Compound & Theory & Unrelaxed W_sep [J/m^2] \\
\hline
RuAl(110)–monolayer PdSe2 interface & ML-r2SCAN+rVV10 & 3.6 \\
1T-TaSe2–monolayer α-In2Se3 (tetrahedral In down) interface & ML-r2SCAN+rVV10 & 0.2 \\
Ni(100)–monolayer MoSi2N4 interface & ML-r2SCAN+rVV10 & 0.8 \\
1T-TaSe2–monolayer PbI2 interface & ML-r2SCAN+rVV10 & 0.2 \\
VSe2–monolayer TiS3 interface & ML-r2SCAN+rVV10 & 0.3 \\
monolayer PtSe2 on Tl(0001) & ML-r2SCAN+rVV10 & 0.6 \\
Ni(100)–monolayer MoS2 interface & ML-r2SCAN+rVV10 & 1.8 \\
HfN(100)–monolayer Bi2Se3 interface & ML-r2SCAN+rVV10 & 2.2 \\
monolayer PtS2 on Ti(10-11) & ML-r2SCAN+rVV10 & 6.6 \\
NiAl(110)–monolayer GaSe interface & ML-r2SCAN+rVV10 & 0.3 \\
Ru(11-20)–monolayer ZrNCl interface & ML-r2SCAN+rVV10 & 0.8 \\
Pd(100)–monolayer SnS interface & ML-r2SCAN+rVV10 & 2.5 \\
CuZn(110)–monolayer SnSe2 interface & ML-r2SCAN+rVV10 & 3.8 \\
NbN(100)–monolayer GaTe interface & ML-r2SCAN+rVV10 & 0.9 \\
TaSe2–monolayer PtS2 interface & ML-r2SCAN+rVV10 & 0.3 \\
1T-TaSe2–monolayer SnS2 interface & ML-r2SCAN+rVV10 & 0.2 \\